Q: What does ML-r²SCAN give for Sc5Ge3 (P6_3/mcm)?
A: The mean linear thermal expansion at 300 K is 10.6 ppm/K.

Q: What does ML-r2SCAN, quasi-harmonic to first order give for O3GaC (Pm-3m)?
A: The mean linear thermal expansion at 300 K by r2SCAN is 13.2 10⁻⁶/K.

Task: estimate the ML-r2SCAN, quasi-harmonic to first order result for Ca6TaAlGaC5 (Cmcm).
Answer: mean linear thermal expansion at 300 K by r2SCAN 10.6 10⁻⁶/K

Task: estimate the ML-r2SCAN+rVV10, quasi-harmonic to first order result for SnV2Cl6 (P-31m).
Answer: mean linear thermal expansion at 300 K by r2SCAN 19.0 10⁻⁶/K

Task: estimate the ML-r²SCAN result for V3Si (I-42m).
Answer: mean linear thermal expansion at 300 K 7.0 ppm/K

Task: estimate the ML-r2SCAN+rVV10 result for CdTe (F-43m).
Answer: mean linear thermal expansion at 300 K 4.2 ppm/K

Task: estimate the ML-r²SCAN result for ScSb3Te6 (I-42m).
Answer: mean linear thermal expansion at 300 K 16.4 ppm/K

Q: What does ML-r2SCAN+rVV10, quasi-harmonic to first order give for Zn3BeS4 (I-42m)?
A: The mean linear thermal expansion at 300 K by r2SCAN is 7.0 10⁻⁶/K.

Task: estimate the ML-r2SCAN+rVV10, quasi-harmonic to first order result for PaSc (P-6m2).
Answer: mean linear thermal expansion at 300 K by r2SCAN 8.5 10⁻⁶/K

Q: What does ML-r2SCAN, quasi-harmonic to first order give for LiYO2 (R-3m)?
A: The mean linear thermal expansion at 300 K by r2SCAN is 18.3 10⁻⁶/K.

Task: estimate the ML-r2SCAN, quasi-harmonic to first order result for LaO(NO3) (R32).
Answer: mean linear thermal expansion at 300 K by r2SCAN 17.4 10⁻⁶/K

Task: estimate the ML-r2SCAN, quasi-harmonic to first order result for CaTeO4 (I4_1/a).
Answer: mean linear thermal expansion at 300 K by r2SCAN 12.5 10⁻⁶/K